Estimates, from a fitted model

Likewise, I4/m Pb0.01Ba1.99GdNbLa0.018O6.04 possesses an ML-estimated static dielectric constant of 41.8. Likewise, Sr5Re2W2O15 possesses an ML-estimated static dielectric constant of 27.9.